Machine-learning estimates, not calculations

ZnO (zinc monoxide), complex formed by N in an interstitial position and a Mo substitutional on Zn by ML-predicted HSE06 hybrid DFT (remark: shallow levels aren't counted) → E(0/+) - E_VBM 2.45 eV